Values estimated by a neural network for materials that may not exist:

amorphous Ni73Si27 oxide | ML-DFT-r2SCAN (remark: a learned potential made the glass) | DC dielectric constant: 9.2
amorphous Mo59Si41 oxide | ML-DFT-r2SCAN (remark: a learned potential made the glass) | DC dielectric constant: 7.9
amorphous Mg20.5Hf19.7O59.8 | ML-DFT-r2SCAN (remark: a learned potential made the glass) | DC dielectric constant: 15.5
amorphous Si26.6Ba9B5.3O36.6N22.4 | ML-DFT-r2SCAN (remark: a learned potential made the glass) | DC dielectric constant: 8.3
amorphous Ga18.7Sc9.9Hf9.5O61.9 | ML-DFT-r2SCAN (remark: a learned potential made the glass) | DC dielectric constant: 15.4
amorphous Si24.6Y6.7Al3.9O64.9 | ML-DFT-r2SCAN (remark: a learned potential made the glass) | DC dielectric constant: 6.39
amorphous C24H58Si18 at 2.080 g/cm³ | ML-DFT-r2SCAN (remark: a learned potential made the glass) | DC dielectric constant: 5.75
amorphous SiAsTeS (atomic ratio Si:As:Te:S = 20:7:40:33) | ML-DFT-r2SCAN (remark: a learned potential made the glass) | DC dielectric constant: 11.3